monolayer ZrS3 on Tl(10-10) by ML-r2SCAN+rVV10 with HSE06 band edges (remark: this method failed a lab check) → electron Schottky barrier 0.05 eV
CdAlPS [R3m], at 300 K by ML-r2SCAN → phonon thermal conductivity of the isotopically pure crystal 19.0 W/m·K
AlN [F-43m], C on N's site by ML-HSE06 (remark: further charges may be stable) → charge-state transition level (0/-) referenced to the VBM 1.97 eV
Hf2VSi2 [C2/c] by ML-r2SCAN → E$_{form}$ -0.77 eV/atom